Estimates, from a fitted model

# ML-estimated bulk modulus B [gigapascals]; ML-estimated Debye temperature θ_D [kelvin]; ML-estimated energy of formation [eV/atom]; ML-estimated room-temperature thermal conductivity [W/(m K)]; ML-estimated highest optical mode frequency [cm⁻¹]
Ta3Zn = 190, 260, -0.05, 17.3, 251
VPd12 = 192, 280, -0.07, 30.3, 219
FeBrO = 32.6, 230, -1.25, 6.9, 611
Ti0.9V0.1BrO = 31.0, 250, -2.41, 3.05, 661
Fe0.893Ni0.047O = 162, 460, -1.47, 4.83, 497
Ba4As2Se [I-42d] = 34.2, 180, -1.53, 0.67, 189
SeI4 = 9.8, 100, 0.03, 0.62, 220
NaFeSb [P4/nmm] = 42.5, 240, -0.25, 4.17, 249
RbPb3F7 = 34.8, 190, -2.44, 0.64, 372
Sm2Ge2O7 pyrochlore = 221, 570, -2.94, 3.75, 782
Y3Mn2B3Bi4Te17 = 36.2, 160, -0.52, 0.81, 460
C0.6Ta2.4Sb = 174, 260, -0.41, 11.5, 584
CeGa9Co2 = 96, 320, -0.40, 22.8, 306
CeYO3 = 141, 420, -3.89, 3.21, 535
Sn0.616Ge0.264Pd2.928Au0.192 = 164, 270, -0.44, 23.4, 232
Ti2In2O7 = 207, 530, -2.65, 2.46, 818
MnGaPd = 104, 280, -0.50, 18.6, 224
YbRhGe3 = 98, 240, -0.65, 13.7, 261
NiS0.6Se0.4 = 106, 330, -0.45, 8.6, 331
Rb3GaO3 = 41.2, 230, -1.83, 1.24, 627
SnMoO4 = 200, 530, -1.94, 7.5, 772
LaTaGe [I41md] = 89, 230, -0.62, 2.92, 229
Ca4Ge2O7(OH)2 = 73, 440, -2.59, 3.35, 1911
Ni3.04Al0.88Ta0.0776Y0.0024 = 182, 460, -0.40, 21.3, 336